Machine-learning estimates, not calculations

* cubic Y2O3 in Ia-3, O on Y's site next to Sc on Y's site: ML-predicted HSE06 binding energy (positive if they attract) (between neutral defects) 0.47 eV
* bixbyite In2O3 in Ia-3, no. 206, P-on-O substitution adjacent to a N-on-O substitution (P_O–N_O): ML-predicted HSE06 binding energy (positive if they attract) (N_O(+1) + P_O(+3) → N_O–P_O(+4)) 3.02 eV
* zinc blende ZnS, diffusion of the Ti_Zn-V_Zn complex, q = 0: ML-r²SCAN migration barrier 1.53 eV
* 4H-SiC, O in an interstitial position adjacent to K in an interstitial position (O_i–K_i): surrogate HSE06 binding energy (positive if they attract) (between neutral defects) 0.73 eV
* monoclinic HfO2 in P21/c, no. 14, N in an interstitial position adjacent to a Hf vacancy (N_i–V_Hf): ML-estimated HSE06 binding energy (positive if they attract) (v_Hf(-2) + N_i(+1) → v_Hf–N_i(-1)) 4.72 eV
* GaAs, Li-on-Ga substitution adjacent to an In-on-Ga substitution (Li_Ga–In_Ga): ML-HSE06 binding energy (positive if they attract) (In_Ga(0) + Li_Ga(-1) → In_Ga–Li_Ga(-1)) 0.04 eV
* InP, antisite P on the In sublattice adjacent to a Ga-on-P substitution (P_In–Ga_P): ML-predicted HSE06 binding energy (positive if they attract) (Ga_P(-1) + P_In(+2) → Ga_P–P_In(+1)) 1.73 eV
* GaP, Cu in an interstitial position adjacent to a C-on-Ga substitution (Cu_i–C_Ga): surrogate HSE06 binding energy (positive if they attract) (C_Ga(+1) + Cu_i(+1) → C_Ga–Cu_i(+2)) 0.08 eV
* alpha-Al2O3, vanadium in an interstitial position adjacent to C in an interstitial position: ML-predicted HSE06 (remark: shallow levels aren't counted) transition level above valence band (-1/-2) 7.46 eV
* HfZrO4 in Pc, no. 7, Y-on-Hf substitution adjacent to a Fe-on-Zr substitution (Y_Hf–Fe_Zr), long-range-ordered alloy: ML-estimated HSE06 binding energy (positive if they attract) (Fe_Zr(-3) + Y_Hf(-1) → Fe_Zr–Y_Hf(-4)) -0.32 eV
* Si, Cu in an interstitial position adjacent to Se on a lattice site (Cu_i–Se_Si): surrogate HSE06 (remark: shallow levels aren't counted) transition level above valence band (+1/0) 0.89 eV
* β-Si3N4 in P63/m, no. 176, Se-on-N substitution adjacent to a C-on-N substitution (Se_N–C_N): ML-estimated HSE06 binding energy (positive if they attract) (between neutral defects) 3.61 eV
* GaN, diffusion of interstitial S, q = -2: estimated r²SCAN migration barrier 1.33 eV
* wurtzite ZnO in P63mc, interstitial H next to interstitial Mn: surrogate HSE06 binding energy (positive if they attract) (H_i(+1) + Mn_i(+2) → H_i–Mn_i(+3)) -0.74 eV
* Ge, Cl in an interstitial position adjacent to Bi on a lattice site (Cl_i–Bi_Ge): estimated HSE06 binding energy (positive if they attract) (between neutral defects) 0.41 eV
* C in Fd-3m, Co on C's site next to interstitial vanadium (V, which isn't a vacancy): ML-HSE06 binding energy (positive if they attract) (Co_C(0) + vanadium_i(+2) → Co_C–vanadium_i(+2)) 1.96 eV
* alpha-BeO, Si-on-O substitution adjacent to a F-on-O substitution (Si_O–F_O): ML-HSE06 binding energy (positive if they attract) (between neutral defects) 4.77 eV
* β-Ga2O3 in C2/m, Cu on Ga's site next to Ti on Ga's site: surrogate HSE06 binding energy (positive if they attract) (Fermi level at mid-gap) 0.67 eV
* anatase TiO2, Fe in an interstitial position adjacent to a Re-on-Ti substitution (Fe_i–Re_Ti): ML-predicted HSE06 binding energy (positive if they attract) (Re_Ti(+3) + Fe_i(+3) → Re_Ti–Fe_i(+6)) -1.02 eV
* m-ZrO2, Na in an interstitial position adjacent to a Ti-on-Zr substitution (Na_i–Ti_Zr): ML-estimated HSE06 binding energy (positive if they attract) (Ti_Zr(-2) + Na_i(+1) → Ti_Zr–Na_i(-1)) 0.95 eV
* rutile SnO2, Li in an interstitial position adjacent to a Ga-on-Sn substitution (Li_i–Ga_Sn): surrogate HSE06 binding energy (positive if they attract) (between neutral defects) 2.88 eV
* CoSi2 in Fm-3m, Na migration by the vacancy mechanism, fluorite-type, on Co's site, paired with a vacancy of Co: ML-r²SCAN migration barrier 3.09 eV
* GaSb, F-on-Sb substitution adjacent to an Al-on-Ga substitution (F_Sb–Al_Ga): ML-HSE06 binding energy (positive if they attract) (Al_Ga(0) + F_Sb(0) → Al_Ga–F_Sb(0)) 0.55 eV
* alpha-quartz GeO2 in P3121, Cd on Ge's site next to interstitial Be: surrogate HSE06 binding energy (positive if they attract) (Cd_Ge(-1) + Be_i(+2) → Cd_Ge–Be_i(+1)) 2.7 eV